Estimated by a model fitted to DFT

{"compound": "2H-WSe2", "system": "Al-on-W substitution with the Se vacancy as its nearest neighbour", "method": "ML-predicted HSE06", "binding energy (positive if they attract) (Fermi level at mid-gap) [eV]": 0.49}
{"compound": "wurtzite AlN", "system": "Li_Al-Mn_Al pair", "method": "surrogate HSE06", "binding energy of the -2 complex [eV]": 0.35}